Estimates for ideal, clean interfaces

* CoAl(110) deposited on Si-terminated Mo3Si(110): surrogate r2SCAN+rVV10 (remark: this method has passed no lab check, and failed one on pairs that react) work of separation (WoS) 3.75 J m-2
* Ru7B3(10-10)/Cu(111) junction: surrogate r2SCAN+rVV10 work of interfacial separation 3.64 J m-2